Output of a DFT surrogate for possibly hypothetical materials (not simulated directly).

When O on F's site in Lu(SeO3)F [P21/m] (in the growth that favours it most) is calculated with ML-r²SCAN with HSE06 band edges (remark: further charges may be stable), the defect formation energy E^f for a mid-gap Fermi level is 0.9 eV.
We ran ML-r²SCAN+rVV10 on Pm-3m BaNbO3(110) on Fd-3m Ge(110) (remark: this method failed a lab check) and found that its work per unit area to separate the interface into two free surfaces is 1.5 J/m^2.
When amorphous Al41As22Si37 is calculated with ML-r²SCAN+rVV10 (remark: a learned potential made the glass), the tensile modulus is 83 GPa.
We ran ML-r²SCAN+rVV10 with HSE06 band edges on the Co2FeAl (100) (Fm-3m)/SrMoO4 (001) (I41/a) interface (remark: this method failed a lab check) and found that its φ_Bn is 0.7 eV.